Surrogate-model predictions

Task: estimate the ML-HSE06 result for a single C atom replacing O with interstitial Co as its nearest neighbour in monoclinic ZrO2.
Answer: binding energy for all-neutral constituents 2.74 eV

Task: estimate the surrogate HSE06 result for a nearest-neighbor pair of S substituting for N and Ga replacing a B atom in cubic BN (remark: shallow levels aren't counted).
Answer: 0/-1 level, VBM-referenced 5.48 eV

Task: estimate the ML-predicted HSE06 result for a complex of the Cl_C substitutional defect and the Cl-on-C substitution at nearest-neighbour separation in 4H-SiC.
Answer: neutral binding energy 1.17 eV

Q: What does surrogate r2SCAN give for the I_Ag–V_Ag complex in Ag (fcc)?
A: The migration barrier is 0.63 eV.

Task: estimate the ML-predicted HSE06 result for an interstitial Na atom immediately neighbouring interstitial Cu in diamond-cubic Ge.
Answer: defect-pair binding energy for Cu_i(+1) + Na_i(+1) + 2 e⁻ → Cu_i–Na_i(0) 0.09 eV

Q: What does ML-estimated HSE06 give for the nearest-neighbour pair of the Cl_O substitutional defect and Be on the Y sublattice in bixbyite Y2O3?
A: The binding energy (positive if they attract) (Fermi level at the conduction band's bottom) is 1.46 eV.

Q: What does surrogate HSE06 give for the H_i-Si_i pair in diamond cubic Si (Fd-3m)?
A: The binding energy (Fermi level at the valence band's top) is 1.21 eV.

Q: What does ML-predicted HSE06 give for a complex of a Li_Al substitution and interstitial iron in wurtzite AlN (remark: shallow levels aren't counted)?
A: The energy of the -1/-2 transition below the conduction band bottom is 0.74 eV.

Task: estimate the ML-predicted HSE06 result for C on O's site next to interstitial Li in polar orthorhombic HfO2.
Answer: complex binding energy, C_O(+2) + Li_i(+1) → C_O–Li_i(+3) 0.02 eV

Task: estimate the ML-predicted HSE06 result for the first-neighbour pair formed by substitutional In on the La site and Hf on the La sublattice in hexagonal La2O3 (remark: shallow levels aren't counted).
Answer: ε(-2/-3) referenced to the valence band edge 5.05 eV

Q: What does surrogate HSE06 give for Ga on Si's site next to Te on O's site in low quartz (SiO2)?
A: The binding energy (positive if they attract) (between neutral defects) is 2.79 eV.

Q: What does estimated r2SCAN give for B_int, q = +3 in YF3 (orthorhombic)?
A: The diffusion barrier is 1.09 eV.

Task: estimate the ML-estimated HSE06 result for F substituting for O as a nearest neighbour of the In-on-Si substitution in hafnon, HfSiO4.
Answer: binding energy for E_F pinned at mid-gap 1.16 eV

Q: What does ML-estimated HSE06 give for O at a site normally held by S next to interstitial F in bulk 2H-WS2?
A: The binding energy evaluated at the valence band's top is 0.29 eV.

Task: estimate the surrogate HSE06 result for Al on W's site next to Re on W's site in bulk 2H-WSe2 (remark: shallow levels aren't counted).
Answer: energy of the -1/-2 transition below the conduction band bottom 0.81 eV

Q: What does ML-HSE06 give for one La atom in place of a host Ga atom directly beside a single Se atom replacing N in wurtzite GaN?
A: The equilibrium binding energy at the valence band's top is -0.29 eV.